Estimated by a model fitted to DFT

crystal  symmetry  system  functional  remark  result
bixbyite Y2O3  -  S_O-Zr_Y pair  ML-predicted HSE06  shallow levels aren't counted  energy of the +3/+1 transition above the valence band top 1.43 eV
β-Ga2O3  -  vacancy of Ga next to interstitial Na  surrogate HSE06  shallow levels aren't counted  +1/0 level, VBM-referenced 1.12 eV
Sc2O3  -  +2 state of the interstitial Sn atom, bixbyite  estimated HSE06  -  migration barrier 1.64 eV
quartz-type GeO2  -  interstitial P atoms [+3]  estimated HSE06  -  energy barrier for diffusion (excluding formation) 1.54 eV
rhombohedral LaAlO3  -  extra N atom between lattice sites directly beside substitutional As on the Al site  ML-HSE06  shallow levels aren't counted  +1/-1 ionization level above the VBM 3.54 eV
α-quartz SiO2  P3221  complex of a F_i interstitial and a Fe_i interstitial  ML-estimated HSE06  -  Fermi-level-dependent binding energy at mid-gap 1.57 eV
zinc-blende GaAs  -  calcium at a gallium site paired with oxygen replacing an arsenic atom  ML-HSE06  -  binding energy (positive if they attract) (Ca_Ga(-1) + O_As(-1) → Ca_Ga–O_As(-2)) 0.98 eV
litharge-type SnO  -  Al substituting for Sn next to an Y atom occupying a Sn site  ML-predicted HSE06  shallow levels aren't counted  location of ε(+1/0) above the valence band edge 0.08 eV